Machine-learning estimates, not calculations

Task: estimate the ML-r2SCAN+rVV10 result for VNi3(112) (I4/mmm) deposited on Ca3VN3(001) (Cmcm) (remark: this method failed a lab check: work of separation).
Answer: interface separation energy 2.93 J/m²

Task: estimate the ML-r2SCAN+rVV10 result for CoAl(110) (Pm-3m) deposited on AgCl(100) (Fm-3m) (remark: this method failed a lab check: work of separation).
Answer: interface separation energy 1.29 J/m²

Q: What does ML-r2SCAN+rVV10 give for Ir2Si(100) (Pnma) deposited on Rh(100) (Fm-3m)?
A: The interface separation energy is 4.96 J/m².

Task: estimate the ML-r2SCAN+rVV10 result for SrPd5(11-21) (P6/mmm) deposited on Nb3Si2(110) (P4/mbm).
Answer: interface separation energy 4.04 J/m²

Task: estimate the ML-r2SCAN+rVV10 result for Cmcm ZrSi2(010) on Fm-3m Au(100).
Answer: interface separation energy 2.95 J/m²

Task: estimate the ML-r2SCAN+rVV10 result for Cu3Au(111) deposited on MoB2(01−12) (rhombohedral MoB2 type) (remark: this method has passed no lab check, and failed one on pairs that react).
Answer: work of interfacial separation per unit area 3.15 J/m²

Task: estimate the ML-r2SCAN+rVV10 result for PtSn(10-10) (P63/mmc) deposited on Co2MnGa(110) (Fm-3m).
Answer: interface separation energy 2.68 J/m²

Q: What does ML-r2SCAN+rVV10 give for Ta(110) deposited on WO3(−101) (monoclinic tungsten trioxide type) (remark: this method failed a lab check: a work of adhesion's change between two substrates)?
A: The work of interfacial separation per unit area is 1.9 J/m².

Task: estimate the ML-r2SCAN+rVV10 result for P63/mmc Pt2B(0001) on Cmcm ZrSi(001).
Answer: interface separation energy 3.71 J/m²

Task: estimate the ML-r2SCAN+rVV10 result for I4/mmm WSi2(110) on Pm-3m YMg(110).
Answer: interface separation energy 2.98 J/m²

Task: estimate the ML-r2SCAN+rVV10 result for Os(0001) deposited on AlF3(10−10) (rhombohedral trifluoride type) (remark: this method failed a lab check: a work of adhesion's change between two substrates).
Answer: work of interfacial separation per unit area 0.34 J/m²

Q: What does ML-r2SCAN+rVV10 give for I4/mmm Pt2Si(101) on P-3m1 CaCd2Sb2(0001) (remark: this method failed a lab check: work of separation)?
A: The interface separation energy is 1.51 J/m².

Task: estimate the ML-r2SCAN+rVV10 result for K2PtCl6(100) (Fm-3m) deposited on HoN(100) (Fm-3m).
Answer: interface separation energy 0.39 J/m²

Q: What does ML-r2SCAN+rVV10 give for Im-3m Nb(110) on P4/mmm BaNb4O6(100)?
A: The interface separation energy is 3.31 J/m².

Q: What does ML-r2SCAN+rVV10 give for Fd-3m TiW(100) [bcc (100)] on P6/mmm ThIr5(0001)?
A: The interface separation energy is 5.88 J/m².

Q: What does ML-r2SCAN+rVV10 give for W(110) (Im-3m) deposited on NaInSe2(10-14) (R-3m) (remark: this method failed a lab check: work of separation)?
A: The interface separation energy is 1.88 J/m².

Task: estimate the ML-r2SCAN+rVV10 result for ZnO(10-10) (P63mc) deposited on K2HgO2(001) (I4/mmm).
Answer: interface separation energy 0.45 J/m²

Task: estimate the ML-r2SCAN+rVV10 result for Ba2ZnSb2(010) (Ibam) deposited on Ag2O(110) (Pn-3m).
Answer: interface separation energy 1.7 J/m²

Task: estimate the ML-r2SCAN+rVV10 result for AlAs(110) (F-43m) deposited on Sr3Ti2O7(001) (I4/mmm).
Answer: interface separation energy 1.07 J/m²

Task: estimate the ML-r2SCAN+rVV10 result for OsSi(110) (P213) deposited on Ag2SiO3(001) (P212121).
Answer: interface separation energy 2.72 J/m²

Task: estimate the ML-r2SCAN+rVV10 result for NiSb2(010) (Pnnm) deposited on Mo3B2(100) (P4/mbm).
Answer: interface separation energy 2.84 J/m²

Task: estimate the ML-r2SCAN+rVV10 result for HfRu(110) (Pm-3m) deposited on SrCaSi(001) (Pnma) (remark: this method failed a lab check: work of separation).
Answer: interface separation energy 1.91 J/m²

Q: What does ML-r2SCAN+rVV10 give for GeSb2Te4(0001) (R-3m) deposited on KAuO2(001) (Pmmm)?
A: The interface separation energy is 0.24 J/m².

Task: estimate the ML-r2SCAN+rVV10 result for Cr3Si(110) (Pm-3n) deposited on Bi(01-12) (R-3m).
Answer: interface separation energy 3.11 J/m²

Task: estimate the ML-r2SCAN+rVV10 result for Th(111) (Fm-3m) deposited on LaYO3(110) (Pnma) (remark: this method failed a lab check: work of separation).
Answer: interface separation energy 1.52 J/m²

Task: estimate the ML-r2SCAN+rVV10 result for SiS2(100) (Ibam) deposited on MgI2(0001) (P-3m1).
Answer: interface separation energy 0.15 J/m²

Task: estimate the ML-r2SCAN+rVV10 result for PtSb(10-11) (P63/mmc) deposited on MgV2O6(001) (C2/m) (remark: this method failed a lab check: work of separation).
Answer: interface separation energy 0.59 J/m²

Task: estimate the ML-r2SCAN+rVV10 result for TaRu(101) (P4/mmm) deposited on TiB(101) (Pnma).
Answer: interface separation energy 4.77 J/m²

Q: What does ML-r2SCAN+rVV10 give for ZrN(100) (Fm-3m) deposited on Ca2SnO4(010) (Pbam) (remark: this method failed a lab check: work of separation)?
A: The interface separation energy is 2.46 J/m².

Task: estimate the ML-r2SCAN+rVV10 result for NiAl(111) (Pm-3m) deposited on NaHF2(01-12) (R-3m) (remark: this method failed a lab check: work of separation).
Answer: interface separation energy 0.77 J/m²

Task: estimate the ML-r2SCAN+rVV10 result for BaH2(001) (Pnma) deposited on LaAsTe(101) (Pnma).
Answer: interface separation energy 0.92 J/m²

Task: estimate the ML-r2SCAN+rVV10 result for ScB2(11-20) (P6/mmm) deposited on PdGe(101) (Pnma).
Answer: interface separation energy 3.07 J/m²